Machine-learning estimates, not calculations

compound	functional	work of separation [J/m²]
PdAs2(100)/ThGe(100) junction	surrogate r2SCAN+rVV10	2.04
Pt2Si(101)/YGe3(021) junction	surrogate r2SCAN+rVV10	2.3